formula & symmetry & case & theory & remark & result \\
\hline
La3 Sb2 Sc1 & Ibam, No. 72 & interchange of one Sc atom and one La atom, charge: 0 & ML-r2SCAN+rVV10 & - & E_f (close antisite pair) 0.32 eV \\
Mg2P2Se6 & R-3 & Mo on Se's site & ML-HSE06 & further charges may be stable & acceptor level (0/−1) above Ev 1.93 eV \\